Estimated by a model fitted to DFT

With ML-r2SCAN+rVV10, we obtain for wurtz-stannite Cu2CdSiSe4(110)/triclinic HfZrO4(101) [baddeleyite (-101)] a work of separation per unit area of 0.56 J m⁻². With ML-r2SCAN+rVV10, we obtain for cubic NiAl(110)/tetragonal YSi2(001) a work of separation per unit area of 2.52 J m⁻². With ML-r2SCAN+rVV10, we obtain for bcc Ta(110)/cubic BaZrO3(110) (remark: this method failed a lab check: work of separation) a work of separation per unit area of 2.02 J m⁻². With ML-r2SCAN+rVV10, we obtain for Cmcm Nb2B3(111) on P21/m MoTe2(001) a work of separation per unit area of 1.06 J m⁻². Calculations on cubic GaAs(111)A/trigonal ZrSe2(0001) with ML-r2SCAN+rVV10 yield a work of separation per unit area of 0.53 J m⁻². With ML-r2SCAN+rVV10, we obtain for hexagonal Ho(10-11)/orthorhombic NiSi(011) a work of separation per unit area of 3.68 J m⁻². With ML-r2SCAN+rVV10, we obtain for Cmcm BaZnOS(010) on Fdd2 Ba3P4(110) a work of separation per unit area of 0.57 J m⁻². Calculations on B2 TbMg(110)/TiO2(110) (P42/mnm) with ML-r2SCAN+rVV10 (remark: this method failed a lab check: work of separation) yield a work of separation per unit area of 2.85 J m⁻².